Learned estimates of DFT results for known or invented materials (not calculations)

[ML-r²SCAN+rVV10 and r²SCAN] AgAl2O3F [P21/m]: hole effective mass including the polaron correction = 7.1 m_e
[ML-r²SCAN] YRh2Al2 [P3221]: E_coh = 5.40 eV/atom